LaPdC₆ (space group #191)
functional: ML-r2SCAN+D4
density ρ: 5.0 g/cc

Y₂Ag₂Zn (space group #65)
functional: ML-DFT (r2SCAN)
700–1350 nm absorption cross section per volume of a sphere in water in the small-particle limit: 5.4 μm²/μm³

monoclinic CaGa₄O₇ (201̄) with a rhombohedral Sr₃P₂O₈ (011̄2) overlayer
functional: ML-r2SCAN+rVV10
shortest interatomic distance across the interface: 1.9 Å

ZrRh₄Si₂ (space group #62)
functional: ML-DFT (r2SCAN)
R_min at the reflectivity dip: 51 %

SbP₃Se₉ (space group #9)
functional: ML-r2SCAN+SOC
valence-band spin-splitting energy: 39.9 meV

TlRuF₆ (space group #166)
functional: ML-DFT (r2SCAN)
density-of-states mass md* for holes: 4 m_0

CsBa2SnS4F (space group I4/mcm)
functional: ML-r2SCAN+SOC
valence-band spin-splitting energy: 0.0 meV

Ba₄CoO₅ (space group #154)
functional: ML-r2SCAN shifted to the HSE06 gap+SOC
threshold energy for direct absorption of 1 per micrometer: 3.2 eV

Ti₂Fe₉Pt₃ (space group #160)
functional: ML-DFT (r2SCAN)
mean imaginary part of the interband dielectric function from 800 to 2500 nm: 50

Ag₅SiSb₆ (space group #12)
functional: ML-r2SCAN+rVV10
volume per atom: 23 Å^3/atom

amorphous CaMgY (atomic ratio Ca:Mg:Y = 65:24:11)
functional: ML-DFT (r2SCAN)
remark: a learned potential made the glass
⟨CN⟩: 12

Cs₃NaAl₂Ga₂Te₆ (space group #12)
functional: ML-DFT (r2SCAN)
cohesive energy: 3.0 eV/atom

Hf₄MgCd₃O₁₂ (space group #10)
functional: ML-DFT (r2SCAN)
maximum phonon wavenumber: 766 cm⁻¹

C₁₄H₄N₂O₈Mg₂ (space group #136)
functional: ML-r2SCAN+rVV10
hole effective mass along c: 7 m_0

Tl2LaSbS4 (space group C2)
functional: ML-r2SCAN+rVV10 and r2SCAN
largest effective e31 of a substrate-clamped film: 0.7 C/m2

Y₂ZrS₅ (space group #63)
functional: ML-r2SCAN+rVV10 shifted to the HSE06 gap
refractive index at 589 nm: 2.6